# Values estimated by a neural network for real and hypothetical materials (not first-principles results)

According to ML-PBEsol, the (10-12) surface of BaCuSn [P63/mmc] has an E_vac − E_F of 3.22 eV. At the ML-r2SCAN level, the (210) surface plane of cubic MgIrCuZn [F-43m, cubic] shows an E_vac − E_F of 4.06 eV. According to ML-r2SCAN+rVV10, the (201) surface plane of monoclinic Ca2GePPb3 [C2/m, monoclinic] has an E_vac − E_F of 3.67 eV. At the ML-r2SCAN level, the (10-10) surface plane of trigonal SrIrZn3 [P-3m1, trigonal] shows an E_vac − E_F of 2.80 eV. According to ML-r2SCAN, the (11-21) surface of YZrRe3Os [P-3m1] has an E_vac − E_F of 3.92 eV. At the ML-r2SCAN+rVV10 level, the (010) surface plane of orthorhombic CaCuIn3 [Pmma, orthorhombic] shows an E_vac − E_F of 3.95 eV. According to ML-r2SCAN, the (103) surface plane of tetragonal Fe4Sn2B [I4/mcm, tetragonal] has an E_vac − E_F of 4.51 eV. At the ML-r2SCAN+rVV10 level, the (10-1) surface plane of monoclinic Y5Te5Sb2 [C2/m, monoclinic] shows an E_vac − E_F of 4.03 eV.